Estimates, from a fitted model

Table. ML-estimated highest Γ-point phonon frequency [cm-1].
CaIr0.61Rh0.39O3 [Cmcm, no. 63] | 689
F2O32Rb9Si12Sm3 | 1087
BiCl6NaRb2 | 261
AlAs2 [Pa-3, no. 205] | 339
K2Pd(H2P2O7)2·2H2O | 2536
PrHoO3 | 601
Bi1.4Sb0.6S3 | 314
CuO2Re3 | 530
Al4Ca2Ge7Mg6 | 338
Ga2Mo3O12 | 989
SbTa | 212
SiTe17Bi6Ge6 | 229
Cl16La2Rb6Zr | 297
K7O | 210
S4SiZn2 | 537
CoMn0.2Fe0.8O3 | 673
BaRu2 | 262
B10Cd2La4O25Pd2 | 1405
CaO9Sn3Zr | 778
Bi3P3Se13Sn | 419
Cl6In2K2 | 282
CsFe0.19Mn1.81O4 | 755
SnHg3Se2Br6 | 243
Eu2Fe7O11 | 652
Ge8Mo2PrSb | 272
O7PdTm3 | 692
OPRbSi | 1001
Mg0.1Zn0.9S | 370
PSe2 | 497
Ce3CSe2N3 | 1219
Sr2Co0.2Fe0.8WO6 [Fm-3m] | 836
Co8.52Hg0.48S8 | 374